Estimates, from a fitted model

Columns: ML-estimated formation enthalpy [eV atom⁻¹]; ML-estimated elastic modulus [GPa]; ML-estimated volume per atom [Å³/atom]; ML-estimated Debye temperature [kelvin]; ML-estimated coefficient of thermal conductivity [W/(cm K)]
Ta2Sr2S7 = -1.59 63 22.8 245 0.0082
Co6ScSi2C2 = -0.42 280 10.83 524 0.063
Cl2O5 = -0.03 18 15.87 206 0.0220
Si7Ni3 = -0.29 160 13.49 505 0.54
Ga2Eu3I7 = -1.46 24 39.3 125 0.0063
Mn5Eu = -0.08 110 16.90 297 0.0341
FeSrGeF (P4/nmm, no. 129) = -1.73 90 18.09 310 0.0320
NaCs2H2BrO2 = -1.56 18 23.1 155 0.0087